Surrogate-model predictions

W at a site normally held by Hf as a nearest neighbour of an extra K atom between lattice sites in ferroelectric orthorhombic HfO2 was studied in estimated HSE06, where its complex binding energy with E_F at mid-gap equals 0.16 eV.